Properties predicted by machine learning for possibly hypothetical materials (not first-principles results):

formula & space group & method & remark & ω_max(Γ) [cm-1] \\
\hline
InAl2P3 & Cmc21 & ML-r²SCAN & without LO-TO splitting & 434 \\
Dy2 O3 & P4₂/nmc, tetragonal & ML-r2SCAN+U & without LO-TO splitting & 635 \\
Mg2 Pr1 & P6₃/mmc, hexagonal & ML-r²SCAN & without LO-TO splitting & 276 \\
In1 La3 & Pnma, orthorhombic & ML-r²SCAN & without LO-TO splitting & 125 \\